Rough figures, taken from calculations and perturbed at random

Crystal, System, Functional, Remark, Result
cubic BN, "Co_i(+1), unpaired electrons: 2", approximate HSE06, -, diffusion barrier (in all three dimensions) 1.64 eV
HfSiO4, "N_O-V_O pair, q = -1, zircon-type", approximate HSE06, At the highest saddle the closed shell isn't the lowest electronic state, migration barrier (along [0 1 0]) 4.07 eV